Predictions of a model fitted to DFT.

With ML-r²SCAN with HSE06's shift, we obtain for amorphous Sb19As61Te20 (remark: a learned potential made the glass; this method failed a lab check) an estimated optical band gap (Tauc) of 0.51 eV.